# Properties predicted by machine learning for materials that may not exist

Na(110) on MgSiN2(100) (β-NaFeO2 structure); ML-r2SCAN+rVV10; spacing 1.94 Å
Ti(0001) on LiNbO3(11−20) (lithium niobate structure); ML-r2SCAN+rVV10; spacing 1.02 Å
Ta(110) on Mg-ended KMgF3(001) (cubic perovskite structure); ML-r2SCAN+rVV10; spacing 2.43 Å
W(110) on WSi2(001) (molybdenum disilicide structure); ML-r2SCAN+rVV10; spacing 1.97 Å
CuAu(101) on MgB2(10−11) (aluminium diboride structure); ML-r2SCAN+rVV10; spacing 1.86 Å
Y(0001) on Si-ended Mo3Si(110) (A15 structure); ML-r2SCAN+rVV10; spacing 1.87 Å
Rh(001) on NbSi2(11−21) (C40 structure); ML-r2SCAN+rVV10; spacing 1.59 Å
Ni(001) on Nb-ended NbB2(0001) (aluminium diboride structure); ML-r2SCAN+rVV10; spacing 2.03 Å
Ru(0001) on Si-ended W5Si3(110) (W5Si3 structure); ML-r2SCAN+rVV10; spacing 1.68 Å
Ir(001) on NiSi(011) (MnP structure); ML-r2SCAN+rVV10; spacing 1.52 Å
Mo(110) on W2B(101) (CuAl2 structure); ML-r2SCAN+rVV10; spacing 1.94 Å
Sb(0001) on HfC(001) (rock salt structure); ML-r2SCAN+rVV10; spacing 2.69 Å
Tl(0001) on LiTaO3(11−20) (lithium niobate structure); ML-r2SCAN+rVV10; spacing 2.38 Å
Cu3Au(111) on WB(112) (α-MoB structure); ML-r2SCAN+rVV10; spacing 1.77 Å
Cd(0001) on Sc2Si2O7(110) (thortveitite structure); ML-r2SCAN+rVV10; spacing 2.70 Å
TiN(001) on WSi2(001) (molybdenum disilicide structure); ML-r2SCAN+rVV10; spacing 2.11 Å
Al(001) on SiO2(0001) (quartz structure); ML-r2SCAN+rVV10; spacing 3.49 Å
Zr(0001) on RhSi(001) (FeSi structure); ML-r2SCAN+rVV10; spacing 2.01 Å
CuAu(101) on Al-ended Ti3AlC2(0001) (312 MAX structure); ML-r2SCAN+rVV10; spacing 2.03 Å
Pb(001) on Li2O(111) (antifluorite structure); ML-r2SCAN+rVV10; spacing 2.93 Å
Cr(110) on Sn-ended Zr2SnC(0001) (211 MAX structure); ML-r2SCAN+rVV10; spacing 2.39 Å
Mo(110) on CoSi(110) (FeSi structure); ML-r2SCAN+rVV10; spacing 1.76 Å
Pb(111) on Ti2N(110) (anti-rutile structure); ML-r2SCAN+rVV10; spacing 1.79 Å
Co(0001) on WSi2(110) (molybdenum disilicide structure); ML-r2SCAN+rVV10; spacing 2.04 Å